Properties predicted by machine learning.

Task: estimate the ML-DD-RSH-CAM result for an In vacancy (V_In) in AgInS2 (P212121, #19) (remark: further charges may be stable).
Answer: transition level above valence band (0/-1) 0.9 eV

Q: What does ML-r2SCAN+rVV10 give for the (102) face of HfP2 (P4/nmm, #129)?
A: The work function is 4.5 eV.